Task: estimate the ML-DFT (r2SCAN) result for CuFeO₂ (copper(I) ferrite) (space group P6₃/mmc).
Answer: r2SCAN electronic dielectric constant 7.92

Q: What does ML-r2SCAN+rVV10 give for amorphous Al55Ti45 oxynitride with 20% N (remark: a learned potential made the glass)?
A: The formation energy per atom (E_form) is -2.86 eV per atom.

Q: What does an ML model of a dielectric-dependent hybrid + spin-orbit coupling give for the junction between CaTi₀.₇₅Ge₀.₂₅O₃ and KTa₀.₅Nb₀.₅O₃ (substrate: K₀.₅Ag₀.₅NbO₃(001)) (remark: this method failed a lab check)?
A: The conduction band step from the first layer to the second layer is -0.63 eV.

Q: What does an ML model of the study of adsorption in HSE06+D4 (starting from r2SCAN's structures) give for the (10-11) surface of Ba2Ag12Al5 (space group R-3m)?
A: The S adsorption energy (HSE06+D4) is -2.18 eV.